Machine-learning estimates, not calculations

Calculations on the lithium cobalt oxide (0001)/RbLaSe₂(112̄0) interface with ML-r2SCAN+rVV10 yield a separation work of 1.01 J/m².